At the ML-r2SCAN with HSE06's shift level, 71TeO2-17ZrO2-12SiO2 glass (mol%) (remark: a learned potential made the glass; this method failed a lab check) shows an estimated Eg (Tauc) of 3.71 eV.
According to ML-r2SCAN, NdPdSn (space group P63mc) has a formation energy of -0.95 eV/atom.
At the ML-HSE06 level, barium orthogermanate (space group P4122) shows an estimated Eg of 5.21 eV.
According to ML-HSE06, Li2MnFe(BiO3)2 (space group Cc) has an estimated Eg of 2.06 eV.
According to ML-r2SCAN+rVV10, BeP3 (space group P21/c) has an effective mass (holes) of 0.48 m_e.
According to ML-r2SCAN with HSE06 band edges, the InP(001)/TiCu2Al interface (remark: this method failed a lab check) has a Schottky barrier Φn of 0.21 eV.
According to ML-r2SCAN+rVV10, C14H14FNO2(11-1) surface (space group P-1) has a surface energy γ of 0.12 J/m^2.
According to ML-r2SCAN+rVV10 with HSE06 band edges, monolayer ZrS2 on Ni(111) (remark: this method failed a lab check) has a Schottky barrier Φn of 0.47 eV.
According to ML-r2SCAN, CoAuSnSe3 (space group Pmna) has an estimated Eg of 0.00 eV.
At the ML-r2SCAN with HSE06 band edges level, Cl on O's site in BaZrO3 (space group R-3c) (remark: further charges may be stable) shows a (0/+) defect level above the top of the valence band of 4.70 eV.
At the ML-r2SCAN level, a solid solution of sulfur in tungsten at a temperature of 900 K shows a GB segregation free energy of -2.87 eV.
At the ML-r2SCAN+rVV10 with HSE06 band edges level, V2AlC(0001) (P63/mmc) on a KLaS2(0001) (R-3m) substrate (remark: this method failed a lab check) shows a Schottky barrier Φn of 3.07 eV.
At the ML-HSE06 with spin–orbit coupling level, the interface of In0.8125Ga0.1875As0.0625P0.9375 with In0.625Ga0.375As0.1875P0.8125, strained to GaAs (001) (remark: this method failed a lab check) shows a conduction band discontinuity ΔEc (positive if higher in In0.625Ga0.375As0.1875P0.8125) of 0.05 eV.
According to ML-r2SCAN, trirutile LiTaWO6 has a static εr of 69.
According to ML-r2SCAN, Ga2GeO5(010) surface (space group Pmc21) has a surface energy γ of 0.73 J/m^2.
At the ML-r2SCAN+rVV10 level, La9AsSe9S5 (space group P-3m1) shows an estimated Eg of 1.37 eV.